Output of a DFT surrogate:

AcIO3 (Pnma, No. 62), V(O)⁰, O-rich growth conditions
functional: ML-r2SCAN+U
formation enthalpy: 2.39 eV

ScSbO3 (Imm2), neutral Sc vacancy, Sc-rich
functional: ML-r²SCAN
formation enthalpy: 11.82 eV

CaFe3Mn4O12 (Im-3, No. 204), V(Mn)⁰, Mn-rich growth conditions
functional: ML-r2SCAN+U
formation enthalpy: 5.13 eV

Gd2TaO5 (P-1), neutral Gd vacancy, Gd-rich
functional: ML-r²SCAN
formation enthalpy: 3.08 eV